ML-r2SCAN gives the Fe-Co-Ni-Ag compound Fe4Co3Ni9Ag8 in No. 115 a bulk elastic modulus of 151 GPa. an ML model of the study of adsorption in HSE06 (starting from r²SCAN's structures) gives the (102) facet of Ti-Pd-Zn compound TiPd4Zn5 in No. 123 an E_ads(O) from HSE06 of -1.71 eV. ML-r2SCAN predicts that the Ta-Cu-Zn compound TaCuZn2 in No. 123 has a plasma frequency of 5.88 eV. ML-r2SCAN gives Pd3Se21Ag2Au10(001) surface in No. 12 a surface energy of 0.23 J/m². ML-r2SCAN predicts that the (20-1) facet of Ba-Ca-Bi-Pd compound Ba6CaBi12Pd4 in No. 6 has a vacuum work function of 3.55 eV. ML-r²SCAN+rVV10 with HSE06 band edges predicts that Cu on Zn's site in CuZn2VO4 in I-4 (in the growth that favours it most) (remark: further charges may be stable) has a formation energy with the Fermi level at midgap of 0.28 eV. ML-r²SCAN+rVV10 predicts that MnTl3Co2As5 in P-3m1 has a bulk elastic modulus of 47.4 GPa. ML-r²SCAN+U gives alpha-MnB2O4(100) surface an E_vac − E_VBM of 5.28 eV.